Output of a DFT surrogate for real and hypothetical materials

We ran ML-r2SCAN+rVV10 with HSE06 band edges on a Te antisite on the Ge site (Te(Ge)) in Sr5Ca15Ge4Te24 in C2/m (at the chemical potential limit most favorable to the defect) (remark: further charges may be stable) and found that its defect formation energy with EF halfway between the VBM and CBM is 1.30 eV. We ran ML-r2SCAN with HSE06 band edges on a Cl-for-Se substitution (Cl(Se)) in Mg2SeS in P3m1 (at the chemical potential limit most favorable to the defect) (remark: further charges may be stable) and found that its defect formation energy with EF halfway between the VBM and CBM is -0.37 eV. When a N vacancy (V(N)) in ZnHfN2 in Pna21 (at the chemical potential limit most favorable to the defect) is calculated with ML-r2SCAN with HSE06 band edges (remark: further charges may be stable), the defect formation energy with EF halfway between the VBM and CBM is 2.02 eV. When a Li-for-Hg substitution (Li(Hg)) in HgCd2S3 in Cc (at the chemical potential limit most favorable to the defect) is calculated with ML-r2SCAN+rVV10 with HSE06 band edges (remark: further charges may be stable), the defect formation energy with EF halfway between the VBM and CBM is 0.36 eV. When a La-for-H substitution (La(H)) in C13H11N3O2S in P-1 (at the chemical potential limit most favorable to the defect) is calculated with ML-r2SCAN with HSE06 band edges (remark: further charges may be stable), the defect formation energy with EF halfway between the VBM and CBM is 4.05 eV. When interstitial Cl in Sc2In4O9 in P-3c1 is calculated with an ML model of the study of a defect (r2SCAN, against HSE06's band edges) (remark: further charges may be stable), the defect formation energy for a midgap Fermi level, minimized over the allowed atomic chemical potentials is 5.08 eV. When a Ca antisite on the Ra site (Ca(Ra)) in Ra2CaIn2N4 in C2/m (at the chemical potential limit most favorable to the defect) is calculated with ML-r2SCAN+rVV10 with HSE06 band edges (remark: further charges may be stable), the defect formation energy with EF halfway between the VBM and CBM is 0.61 eV. When H in an interstitial position (H(i)) in In4AsP3 in Amm2 (at the chemical potential limit most favorable to the defect) is calculated with ML-r2SCAN+rVV10 with HSE06 band edges (remark: further charges may be stable), the defect formation energy with EF halfway between the VBM and CBM is 1.47 eV. When N on Sn's site in Ta2FePtSn2 in I-42d (in the growth that favours it most) is calculated with ML-r2SCAN with HSE06 band edges (remark: further charges may be stable), the defect formation energy with EF halfway between the VBM and CBM is 6.19 eV. We ran ML-r2SCAN with HSE06 band edges on a Zn vacancy (V(Zn)) in double perovskite La2ZnIrO6 (at the chemical potential limit most favorable to the defect) (remark: further charges may be stable) and found that its defect formation energy with EF halfway between the VBM and CBM is 0.45 eV. When H in an interstitial position (H(i)) in Cu2SiSe3 in Cc (at the chemical potential limit most favorable to the defect) is calculated with ML-r2SCAN with HSE06 band edges (remark: further charges may be stable), the defect formation energy with EF halfway between the VBM and CBM is 1.41 eV. When Te on S's site in BeS in F-43m is calculated with an ML model of the study of a defect (r2SCAN, against HSE06's band edges, with one trapped carrier's self-interaction removed) (remark: further charges may be stable), the defect formation energy for a midgap Fermi level, minimized over the allowed atomic chemical potentials is 1.08 eV. We ran ML-r2SCAN with HSE06 band edges on a C-for-As substitution (C(As)) in Ba2UAs3 in C2/m (at the chemical potential limit most favorable to the defect) (remark: further charges may be stable) and found that its defect formation energy with EF halfway between the VBM and CBM is 2.91 eV. When Ti on Si's site in NaSi in C2/c (in the growth that favours it most) is calculated with ML-r2SCAN with HSE06 band edges (remark: further charges may be stable), the defect formation energy with EF halfway between the VBM and CBM is 2.41 eV. We ran an ML model of the study of a defect (r2SCAN+rVV10, against HSE06's band edges) on a Te vacancy (V(Te)) in Ba3Pb4Te in Pnma (remark: further charges may be stable) and found that its defect formation energy for a midgap Fermi level, minimized over the allowed atomic chemical potentials is 0.98 eV. When an Al vacancy (V(Al)) in Ga4Al2O9 in P21/c (at the chemical potential limit most favorable to the defect) is calculated with ML-r2SCAN with HSE06 band edges (remark: further charges may be stable), the defect formation energy with EF halfway between the VBM and CBM is 4.49 eV. When Pd on Ge's site in Mg2SnGeP4 in I-4 is calculated with an ML model of the study of a defect (r2SCAN, against HSE06's band edges) (remark: further charges may be stable), the defect formation energy for a midgap Fermi level, minimized over the allowed atomic chemical potentials is 2.69 eV. When an As-for-Se substitution (As(Se)) in Cu2TiSe3 in C2/m (at the chemical potential limit most favorable to the defect) is calculated with ML-r2SCAN with HSE06 band edges (remark: further charges may be stable), the defect formation energy with EF halfway between the VBM and CBM is 0.60 eV. When Mg in an interstitial position (Mg(i)) in PdSi64 in P-43m is calculated with an ML model of the study of a defect (r2SCAN, against HSE06's band edges) (remark: further charges may be stable), the defect formation energy for a midgap Fermi level, minimized over the allowed atomic chemical potentials is 2.20 eV. We ran an ML model of the study of a defect (r2SCAN+rVV10, against HSE06's band edges) on Sb on Te's site in In4Te4 in P21/c (remark: further charges may be stable) and found that its defect formation energy for a midgap Fermi level, minimized over the allowed atomic chemical potentials is 0.42 eV. When Dy on Ag's site in Ag3Ca3P2S8 in P1 is calculated with an ML model of the study of a defect (r2SCAN, against HSE06's band edges) (remark: further charges may be stable), the defect formation energy for a midgap Fermi level, minimized over the allowed atomic chemical potentials is 2.61 eV. We ran an ML model of the study of a defect (r2SCAN, against HSE06's band edges, with one trapped carrier's self-interaction removed) on interstitial H in Ca2Hf3O8 in C2/m (remark: further charges may be stable) and found that its defect formation energy for a midgap Fermi level, minimized over the allowed atomic chemical potentials is 0.63 eV. When a native Si interstitial (Si(i)) in BeSi3As2 in I-4m2 (at the chemical potential limit most favorable to the defect) is calculated with ML-r2SCAN+rVV10 with HSE06 band edges (remark: further charges may be stable), the defect formation energy with EF halfway between the VBM and CBM is 3.73 eV. When Li on Mg's site in MgHgSe2 in P3m1 (in the growth that favours it most) is calculated with ML-r2SCAN+rVV10 with HSE06 band edges (remark: further charges may be stable), the defect formation energy with EF halfway between the VBM and CBM is 0.28 eV.